A fitted model's guesses for real and hypothetical materials (not first-principles results)

When Ca3PtSn3 (space group C2/m) is calculated with ML-r²SCAN, the maximum Drude plasma frequency is 3.95 eV.

We ran ML-r²SCAN on CaMg15 (space group P-6m2, no. 187) and found that its B/G is 1.91.

When Al2Se2Te (space group I41md, no. 109) (at 300 K) is calculated with ML-r2SCAN+rVV10, the phonon thermal conductivity is 3.9 W/(m K).

We ran ML-r²SCAN on AsNNp2O (space group P3m1, no. 156) and found that its intensity reflection coefficient at 650 nm is 39.7 %.

We ran ML-r2SCAN+rVV10 on As3Bi4Se (space group Pm, no. 6) and found that its Debye temp. is 155 K.

When BiSb2SiY4 (space group P-4m2, no. 115) is calculated with ML-r2SCAN+rVV10, the cohesive energy with SOC is 4.80 eV atom⁻¹.

When GeGa2Se4 (space group R3m) is calculated with ML-r2SCAN+rVV10, the Debye temperature Θ_D based on the mean phonon frequency ⟨ω⟩ is 282 K.

When La6PS3Sb2 (space group C2/m, no. 12) is calculated with ML-r²SCAN, the average interband ε₂ between 800 and 2500 nm is 6.5.